Learned estimates of DFT results for possibly hypothetical materials:

ML-HSE06 + spin-orbit coupling gives CdSe/CdMgSe (Cd fraction 0.5625) (substrate: ZnTe(110)) (remark: this method failed a lab check) a conduction band offset (Cd0.5625Mg0.4375Se relative to CdSe) of 0.45 eV. ML-HSE06 + spin-orbit coupling gives ZnCdTe (Zn fraction 0.625)/InAsP (P fraction 0.625) (substrate: GaP0.0625Sb0.9375(001)) (remark: this method failed a lab check) a conduction band offset (InAs0.375P0.625 relative to Zn0.625Cd0.375Te) of -1.04 eV. ML-HSE06 + spin-orbit coupling gives AlAs/ZnSTe (Te fraction 0.1875) (substrate: InP(001)) (remark: this method failed a lab check) a conduction band offset (ZnS0.8125Te0.1875 relative to AlAs) of -0.16 eV. ML-HSE06 + spin-orbit coupling gives MgSe/MgSTe (Te fraction 0.25) (substrate: InP(001)) (remark: this method failed a lab check) a conduction band offset (MgS0.75Te0.25 relative to MgSe) of 0.14 eV. ML-HSE06 + spin-orbit coupling predicts that InAlP (In fraction 0.625)/Cd0.0625Mg0.9375S0.75Se0.25 (substrate: Ge(110)) (remark: this method failed a lab check) has a conduction band offset (Cd0.0625Mg0.9375S0.75Se0.25 relative to In0.625Al0.375P) of 0.16 eV. ML-HSE06 + spin-orbit coupling predicts that InGaAs (In fraction 0.75)/Al0.9375Ga0.0625P0.625Sb0.375 (substrate: AlAs(001)) (remark: this method failed a lab check) has a conduction band offset (Al0.9375Ga0.0625P0.625Sb0.375 relative to In0.75Ga0.25As) of 0.59 eV. ML-HSE06 + spin-orbit coupling predicts that InGaN (In fraction 0.1875)/AlGaN (Al fraction 0.6875) (substrate: GaN(0001)) (remark: this method failed a lab check) has a conduction band offset (Al0.6875Ga0.3125N relative to In0.1875Ga0.8125N) of 1.36 eV. ML-HSE06 + spin-orbit coupling predicts that GaAs0.5Sb0.5/In0.75Ga0.25As0.5625P0.4375 on InP(110) (remark: this method failed a lab check) has a conduction band offset (In0.75Ga0.25As0.5625P0.4375 relative to GaAs0.5Sb0.5) of -0.36 eV. ML-HSE06 + spin-orbit coupling predicts that CdZnO (Cd fraction 0.125)/GaN (substrate: AlN(0001)) (remark: this method failed a lab check) has a conduction band offset (GaN relative to Cd0.125Zn0.875O) of 0.74 eV. ML-HSE06 + spin-orbit coupling gives InGaSb (In fraction 0.5)/AlGaSb (Al fraction 0.125) (substrate: In0.25Al0.75Sb(001)) (remark: this method failed a lab check) a conduction band offset (Al0.125Ga0.875Sb relative to In0.5Ga0.5Sb) of 0.13 eV. ML-HSE06 + spin-orbit coupling predicts that AlAsSb (Sb fraction 0.8125)/InP (substrate: AlAs0.125Sb0.875(001)) (remark: this method failed a lab check) has a conduction band offset (InP relative to AlAs0.1875Sb0.8125) of -0.87 eV. ML-HSE06 + spin-orbit coupling gives In0.0625Al0.125Ga0.8125As0.875Sb0.125/InAlP (In fraction 0.3125) (substrate: GaAs(001)) (remark: this method failed a lab check) a conduction band offset (In0.3125Al0.6875P relative to In0.0625Al0.125Ga0.8125As0.875Sb0.125) of -0.05 eV. ML-HSE06 + spin-orbit coupling gives In0.125Al0.75Ga0.125As/InGaAs (In fraction 0.625) (substrate: GaAs(001)) (remark: this method failed a lab check) a conduction band offset (In0.625Ga0.375As relative to In0.125Al0.75Ga0.125As) of -0.70 eV. ML-HSE06 + spin-orbit coupling gives Si0.71875Ge0.28125/Si0.71875Ge0.1875Sn0.09375 on Ge0.9Sn0.1(001) (remark: this method failed a lab check) a conduction band offset (Si0.71875Ge0.1875Sn0.09375 relative to Si0.71875Ge0.28125) of 0.13 eV. ML-HSE06 + spin-orbit coupling gives Al0.0625Ga0.9375As0.5625Sb0.4375/In0.3125Al0.6875As0.0625P0.9375 (substrate: InAs(001)) (remark: this method failed a lab check) a conduction band offset (In0.3125Al0.6875As0.0625P0.9375 relative to Al0.0625Ga0.9375As0.5625Sb0.4375) of 0.21 eV. ML-HSE06 + spin-orbit coupling gives CdSe/In0.625Ga0.375As0.875Sb0.125 on ZnTe(001) (remark: this method failed a lab check) a conduction band offset (In0.625Ga0.375As0.875Sb0.125 relative to CdSe) of -0.20 eV. ML-HSE06 + spin-orbit coupling predicts that In0.125Al0.875P/GaP on GaAs(001) (remark: this method failed a lab check) has a conduction band offset (GaP relative to In0.125Al0.875P) of 0.21 eV. ML-HSE06 + spin-orbit coupling predicts that CdSe/AlAs (substrate: AlP(001)) (remark: this method failed a lab check) has a conduction band offset (AlAs relative to CdSe) of 0.74 eV. ML-HSE06 + spin-orbit coupling gives In0.6875Ga0.3125As/In0.5Al0.5P on InP(001) (remark: this method failed a lab check) a conduction band offset (In0.5Al0.5P relative to In0.6875Ga0.3125As) of 0.73 eV. ML-HSE06 + spin-orbit coupling gives CdSeTe (Te fraction 0.8125)/MgSTe (Te fraction 0.6875) (substrate: Zn0.5Cd0.5Te(001)) (remark: this method failed a lab check) a conduction band offset (MgS0.3125Te0.6875 relative to CdSe0.1875Te0.8125) of 0.94 eV. ML-HSE06 + spin-orbit coupling gives CdTe/Hg0.375Cd0.625Se0.5625Te0.4375 (substrate: CdTe(110)) (remark: this method failed a lab check) a conduction band offset (Hg0.375Cd0.625Se0.5625Te0.4375 relative to CdTe) of -0.97 eV. ML-HSE06 + spin-orbit coupling predicts that Ge0.875Sn0.125/GaP on Ge0.9Sn0.1(110) (remark: this method failed a lab check) has a conduction band offset (GaP relative to Ge0.875Sn0.125) of 0.23 eV. ML-HSE06 + spin-orbit coupling predicts that SiGe (Ge fraction 0.4375)/SiGe (Ge fraction 0.9375) (substrate: Si(001)) (remark: this method failed a lab check) has a conduction band offset (Si0.0625Ge0.9375 relative to Si0.5625Ge0.4375) of 0.21 eV. ML-HSE06 + spin-orbit coupling gives Al0.5Ga0.5As0.875Sb0.125/In0.25Al0.5625Ga0.1875As0.375Sb0.625 on InP(110) (remark: this method failed a lab check) a conduction band offset (In0.25Al0.5625Ga0.1875As0.375Sb0.625 relative to Al0.5Ga0.5As0.875Sb0.125) of 0.27 eV.